amorphous Cu74La14Ni12 | ML-r2SCAN (remark: a learned potential made the glass) | density: 8.16 g/cm³
Ni0.77Ta0.18W0.05 metallic glass | ML-r2SCAN (remark: a learned potential made the glass) | density: 11.98 g/cm³